Provenance: each value below was estimated by a machine-learned model emulating the named method, and none was calculated or measured. Some random noise has been added.

The entry for the Ag interstitial adjacent to a substitutional Ge impurity at the B site in boron nitride (F4̄3m) records the surrogate HSE06 pair binding energy for neutral pair from neutral constituents (energy cost of separating the pair) as 0.4 eV.
The predicted association energy for neutral pair from neutral constituents (energy cost of separating the pair) for interstitial Cr next to interstitial Hf in wurtzite ZnO (P63mc), using surrogate HSE06, is 0.5 eV.
Estimated binding energy (positive if they attract) (between neutral defects) for a defect pair of substitutional H on the O site and a Zr interstitial in antiferrodistortive strontium titanium oxide (surrogate HSE06): about 1.0 eV.
The pair binding energy (neutral pair from neutral constituents, energy cost of separating the pair) obtained with surrogate HSE06 for a V_Se-Sr_W pair in 2H-WSe2 is 1.6 eV.
Note on a defect pair of an interstitial boron atom and a substitutional yttrium impurity at the zirconium site in monoclinic zirconium oxide (P2₁/c): association energy (energy released on pairing) for neutral pair from neutral constituents with surrogate HSE06 is about 5.27 eV.
The surrogate HSE06 prediction for the pairing energy for neutral defects (> 0 is attractive) of the Cr_i–Ru_Ga pair in 3C-GaP is about 1.3 eV.
In the case of a vacancy–Zr defect pair (Vac_N–Zr_B) in cubic BN (#216), the binding energy E_b (neutral pair from neutral constituents, positive = bound) from surrogate HSE06 is about 4.02 eV.
For Sb on O's site next to interstitial Fe in β-Ga2O3 (C2/m), surrogate HSE06 gives the pairing energy for neutral pair from neutral constituents (energy cost of separating the pair) as 1.13 eV.
With exchange and correlation described by surrogate HSE06, the binding energy (positive if they attract) (between neutral defects) for a N–Sn defect pair (N(P)–Sn(Ga)) in zinc-blende GaP (F-43m, no. 216) is 0.89 eV.
The surrogate HSE06 data give the binding energy (separated minus paired, all defects neutral) for the silicon-on-W substitution and one boron atom adsorbed on the sheet in adjacent positions in the 1L-WS2 lattice as about 4.34 eV.
In the case of a defect pair of a substitutional Mg impurity at the Zr site and an Ag interstitial defect in monoclinic ZrO2, the pair binding energy (isolated defects minus complex) for neutral pair from neutral constituents from surrogate HSE06 is 5.14 eV.
For a Te atom occupying an As lattice site next to the Al interstitial (Te_As–Alᵢ) in zinc-blende gallium(III) arsenide, surrogate HSE06 gives the binding energy (positive if they attract) (between neutral defects) as about -0.38 eV.
The surrogate HSE06 number for the binding energy of the complex for neutral defects (positive means attraction) of Cl(O)–H(O) in bromellite (beryllia) is about 4.3 eV.
As for W_Si–Be_Si in 4H-SiC, the Eb (positive = bound) for neutral defects with surrogate HSE06 comes out at 1.6 eV.
Our surrogate HSE06 estimate of the pairing energy (neutral pair from neutral constituents, isolated defects minus complex) for the V(O)–Pd(i) complex in wurtzite BeO (P6_3mc) is about 6.5 eV.
